Properties predicted by machine learning for real and hypothetical materials (not calculations):

Formula & Symmetry & Theory & Result \\
\hline
Cu$_2$ZnTi$_2$Ta$_2$O$_{12}$ & Pnn2 & ML-HSE06, on the structure from r2SCAN+U & ε$_{inf}$ 5.17 \\
Sn$_3$O$_4$F$_4$ & P2$_1$/c & ML-r²SCAN & ε$_∞$ (r2SCAN) 3.10 \\
RaMg$_4$O$_5$ & C2/m & ML-r²SCAN & ε$_∞$ (r2SCAN) 3.48 \\
Ca2Gd2O5 & Cmmm & ML-HSE & ε$_{inf}$ 3.58 \\
RaMg$_2$F$_6$ & P$\bar{3}$1m & ML-HSE & ε$_{inf}$ 1.98 \\
CoMn$_2$HfO$_4$ & Cm & ML-r2SCAN+U and HSE06 & ε$_{inf}$ 5.64 \\
Co2VO3(AsO4) & Cm & ML-r2SCAN+U and HSE06 & ε$_{inf}$ 4.10 \\
La2TeS2 & Immm & ML-HSE & ε$_{inf}$ 5.68 \\